Output of a DFT surrogate for real and hypothetical materials (not calculations).

Al(110) (Fm3̄m) on a BaTiF₆(101̄0) (R3̄m) substrate / ML-r2SCAN+rVV10 with HSE06 band edges (remark: this method failed a lab check) / electron barrier height: 0.42 eV
(011̄2) ferric orthophosphate surface (space group P3₁21, trigonal) / an ML model of the study of adsorption in HSE06+D4 (starting from r2SCAN's structures) / adsorption energy E_ads of OH calculated using HSE06 with the D4 dispersion correction: 1.48 eV
beryllium diphosphide (space group P4₁2₁2, tetragonal) / ML-r2SCAN (remark: without LO-TO splitting) / highest-frequency Γ mode without LO–TO splitting: 634 1/cm
BaSn0.75Ti0.25O3/PbSn0.5Ti0.5O3 on Sr0.5Pb0.5Zr0.75Ti0.25O3(001) / an ML model of a dielectric-dependent hybrid + spin-orbit coupling (remark: this method failed a lab check) / conduction band step from the first layer to the second layer: -0.21 eV
Cr₃Si/O-terminated diamond(111) interface / ML-r2SCAN with HSE06 band edges (remark: this method failed a lab check) / electron barrier height: 2.87 eV
ZnSc₂GeO₆ (space group P2₁/m, monoclinic), at T = 300 K / ML-r2SCAN / lattice thermal conductivity without isotope scattering: 5.8 W m-1 K-1
Zr₂CoGa₃ (space group P6₃/mmc, hexagonal) / ML-r2SCAN / plasma frequency: 2.26 eV
Re (space group P63/mmc), dilute Y solute / ML-r2SCAN / ΔH_sol (elemental solute reference): 2.71 eV